Surrogate-model predictions

* TbAs(100)/Ga(111) junction: estimated r2SCAN+rVV10 ideal work of separation 1.15 J/m^2
* TiTe2(0001)/BaO(100) junction: estimated r2SCAN+rVV10 (remark: this method failed a lab check: work of separation) ideal work of separation 0.42 J/m^2
* IrO2(110)/Ag(110) junction: estimated r2SCAN+rVV10 ideal work of separation 1.78 J/m^2
* LiPd(10-10)/Cu3Sn(021) junction: estimated r2SCAN+rVV10 ideal work of separation 2.99 J/m^2
* Zr5Si3(10-10)/Co2Si(100) junction: estimated r2SCAN+rVV10 ideal work of separation 5.06 J/m^2
* V2C(110)/LaOF(100) junction: estimated r2SCAN+rVV10 (remark: this method failed a lab check: work of separation) ideal work of separation 1.96 J/m^2
* Ir2P(111)/Pt2B(10-10) junction: estimated r2SCAN+rVV10 ideal work of separation 3.37 J/m^2
* P42/mnm ZnF2(101) on P42/m La2Pd2O5(110): estimated r2SCAN+rVV10 ideal work of separation 1.65 J/m^2
* P63/mmc Nb2AlC(0001) on Pnma PtSi(101): estimated r2SCAN+rVV10 ideal work of separation 4.45 J/m^2
* Pm-3m FeRh(110) on Fm-3m NaBr(100): estimated r2SCAN+rVV10 (remark: this method failed a lab check: work of separation) ideal work of separation 0.7 J/m^2
* PrMg2(110)/Cr3C2(101) junction: estimated r2SCAN+rVV10 ideal work of separation 3.25 J/m^2
* Pt(110)/NiSb2(110) junction: estimated r2SCAN+rVV10 ideal work of separation 3.85 J/m^2
* Nb3Au(100)/CuAu(001) junction: estimated r2SCAN+rVV10 ideal work of separation 4.3 J/m^2
* Cu2GeTe3(121)/BaSb2O6(11-20) junction: estimated r2SCAN+rVV10 (remark: this method failed a lab check: work of separation) ideal work of separation 1.05 J/m^2
* V(110)/LaScO3(010): estimated r2SCAN+rVV10 (remark: this method failed a lab check: a work of adhesion's change between two substrates) ideal work of separation 2.21 J/m^2
* I4/mcm W5Si3(101) on C2/c Nb2O5(100): estimated r2SCAN+rVV10 (remark: this method failed a lab check: work of separation) ideal work of separation 2.11 J/m^2